Sb₂GeTe₄ (P1, No. 1) was studied in ML-r2SCANh, where its static dielectric constant equals 87.
Within ML-r2SCAN with HSE06 band edges, the point defect Pm_Ca in CaBi₆V₄O₂₀ (P-1, No. 2) (defect formation energy minimized over growth conditions) (remark: further charges may be stable) is found to have an E_form (E_F at midgap) of -0.67 eV.